Estimates from a network trained on simulations for known or invented materials:

the (30-31) HfBeB surface in P-6m2 was studied in ML-RPBE, where its adsorption energy of S by RPBE equals -3.13 eV. The (0001) facet of ZrBr (zirconium monobromide) in R-3m was studied in an ML model of the study of adsorption in HSE06+D4 (starting from r2SCAN+rVV10's structures), where its adsorption energy of S by HSE06+D4 equals 0.09 eV. Within ML-RPBE, the (211) Al2SeO6 surface in P42/mnm is found to have an adsorption energy of O by RPBE of 2.79 eV. the (111) Zr4Ta9Ge4C3 surface in Fddd was studied in ML-RPBE, where its adsorption energy of CH3 by RPBE equals -0.22 eV.